A fitted model's guesses for known or invented materials:

ML-r²SCAN+rVV10 predicts that ordered Ba0.75Sr0.125Ca0.125Se in P21, monoclinic has an effective hole mass of 0.94 m0.

ML-r²SCAN+U predicts that AgCuFe2O4 in P-6m2, hexagonal has an effective hole mass of 4.2 m0.